{"formula": "Ag2BaGeTeS3", "sg": "P1, #1", "xc": "ML-r2SCAN+rVV10", "m_h* [mₑ]": 0.4}
{"formula": "Nb3Sr5O12F", "sg": "P63/m, #176", "case": "missing F atom (VF)", "xc": "ML-DD-RSH-CAM", "remark": "further charges may be stable", "(+1/0) defect level above the top of the valence band [eV]": 6.0}
{"formula": "Ba2Mg2Sb2Te", "sg": "R-3m", "case": "(01-15) surface", "xc": "ML-r2SCAN+rVV10", "IP [eV]": 4.0}
{"formula": "Rb3SiNO3F6", "sg": "P63/mmc, #194", "xc": "ML-HSE06", "estimated band gap [eV]": 5.4}